Predictions of a model fitted to DFT (not calculations).

When Y10Sc5Se14S7 in Pmna is calculated with ML-r²SCAN, the resistivity ρ at 300 K is 78 μΩ cm. We ran ML-r²SCAN on amorphous Sb74Si15Ge11 oxide (remark: a learned potential made the glass) and found that its static dielectric constant ε_0 is 12.5.